Predictions of a model fitted to DFT.

With ML-r²SCAN with HSE06's shift, we obtain for amorphous silicon aluminum boron oxide (Si<sub>0.53</sub>Al<sub>0.34</sub>B<sub>0.13</sub>O<sub>1.765</sub>) (remark: a learned potential made the glass; this method failed a lab check) a predicted Tauc gap of 6.71 eV.
Calculations on Ca<sub>2</sub>V<sub>4</sub>O<sub>9</sub> [No. 1] with ML-r²SCAN+U yield a predicted band gap of 0.58 eV.
With ML-r²SCAN+rVV10, we obtain for the (110) surface of MgBi [Fm-3m] a work function of 4.22 eV.
With ML-r²SCAN+rVV10 with HSE06 band edges, we obtain for O on Se's site in HgCdSeS [R3m] (in the growth that favours it most) (remark: further charges may be stable) a formation energy with Fermi level in mid gap of 1.10 eV.